Source of all values: a machine-learned model estimating the named method's output, not calculations or measurements. Some random noise has been added.

System: a single Pd interstitial at the amorphous Sc0.9Al0.1O1.5/Si(001) interface (remark: an idealized interface; a learned potential made the glass); functional: surrogate r2SCAN; segregation energy per dopant atom: -0.15 eV.
The surrogate HSE06 data give the neutral complex binding energy for rutile GeO2 with Te on the O sublattice sitting right next to the Al interstitial as about -1.1 eV.
The value we adopt for the surrogate r2SCAN+rVV10 relaxed work of adhesion of Cu(001) deposited over N at an areal density of 12.4 nm^-2 on MgB2(10-11) (aluminium diboride structure) (remark: this method has passed no lab check, and failed one on pairs that react) is 1.3 J/m2.
If you need the pair binding energy (energy of the isolated neutral defects minus that of the neutral pair) for the Mn_i defect and an extra Cr atom between lattice sites on neighbouring sites in SiGe, ordered as zinc blende (the real alloy is random), surrogate HSE06 gives about 1.2 eV.
Based on surrogate HSE06, the pair binding strength (energy by which the neutral pair lies below its separate neutral constituents) for substitutional vanadium on the Si site and a single Nb atom replacing Si on neighbouring sites in silicon is estimated at 2.2 eV.
The solute segregation energy (energy with the dopant at its preferred interface site less that with it in the semiconductor) for a single Pd interstitial placed at the Pt-on-Si(110) interface (remark: an idealized interface), according to surrogate r2SCAN, is -1.5 eV.
The surrogate HSE06 functional places the association energy (energy released on pairing, with all species neutral) for silicon containing B at a site normally held by Si and one Mg atom in place of a host Si atom as nearest neighbours at 0.7 eV.
The binding energy (neutral pair relative to its separate neutral parts, positive if bound) for Hf at an interstitial site and vanadium at a site normally held by Ge on neighbouring sites in SiGe, ordered as zinc blende (the real alloy is random), according to surrogate HSE06, is 1.7 eV.
According to surrogate HSE06, the trap binding energy (last interstitial only, all species neutral, positive if trapped) for Si (Fd-3m) containing an interstitial Cu atom attached to the Ge2V complex equals 3.9 eV.
Method: surrogate r2SCAN; property: interfacial work of separation; structure: CuAu(101) on calcium hexaboride-type YB6(111) with 6.1 Zr atoms per square nanometre trapped beneath the film (remark: not checked against measurements); value: 2.2 J/m2.
With exchange and correlation described by surrogate r2SCAN, the energy of segregation (dopant at the optimal interface site minus dopant in the semiconductor) for Nb at an interstitial site at the buried interface of Zr5Ge3-covered Si(111) (remark: an idealized interface) is -2.54 eV.
In the case of the Ti(0001)/Al-ended 211 MAX-type Ti2AlC(0001) interface with C at a dose of 5.3e14 cm^-2 (remark: this method has passed no lab check, and failed one on pairs that react), the relaxed film-substrate work of separation from surrogate r2SCAN+rVV10 is 3.0 J/m2.
